Rough figures, taken from calculations and perturbed at random

Task: estimate the approximate HSE06 result for Zr on Hf's site next to interstitial H in monoclinic HfO2.
Answer: +1/-1 ionization level above the VBM 4.3 eV

Q: What does approximate HSE06 give for the As_Si-V_Si pair in 4H-SiC (remark: As_Si–v_Si can rearrange into a lower defect)?
A: The transition level for -2/-3 relative to the VBM is 3 eV.

Q: What does approximate HSE06 give for substitutional P on the Si site as a nearest neighbour of one S atom in place of a host Si atom in silicon?
A: The +1/0 charge-state transition energy above the VBM is 1.43 eV.

Q: What does approximate HSE06 give for a complex of Ge substituting for Zr and Sc on the Zr sublattice at nearest-neighbour separation in monoclinic ZrO2?
A: The energy lowering upon pairing, Ge_Zr(0) + Sc_Zr(-1) → Ge_Zr–Sc_Zr(-1) is 0.3 eV.